At the ML-r²SCAN+SOC level, Zr2Rh2SbAs (Pm) shows a r2SCAN band gap with spin-orbit coupling of 1.21 eV.
At the ML-r2SCAN level, V4W3Ir (Pmmm) shows an energy of the lowest plasmon mode of 13.5 eV.
According to ML-r2SCAN, HfZrCo2 (Cmcm) has a Poisson ratio (ν) of 0.298.
At the ML-r²SCAN+rVV10 level, melt-quenched amorphous Ge0.04Te0.06Se0.9 (remark: a learned potential made the glass) shows a mean coordination number of 2.1.